ML estimates for possibly hypothetical materials

When non-crystalline As0.38Te0.32Ge0.3 is calculated with ML-r²SCAN+rVV10 (remark: a learned potential made the glass), the formation energy is 0.1 eV/atom.
When one sulfur and one tellurium atom with their lattice sites swapped in O3 S3 Sb8 Se3 Te3 [P2] (charge: 0) is calculated with ML-r²SCAN+rVV10, the formation energy of a close antisite pair is -0.1 eV.
We ran ML-r²SCAN on InCl3 [C2/m] and found that its optical dielectric constant calculated with r2SCAN is 3.1.
We ran ML-r²SCAN on Al1 B4 Co1 Nb3 Ni3 [Pm] and found that its modulus of rigidity is 150 GPa.